At the ML-r2SCAN+rVV10 level, TlTbAs₂Se₆ (P2₁, monoclinic) shows a distance to the next valence band of 0.157 eV.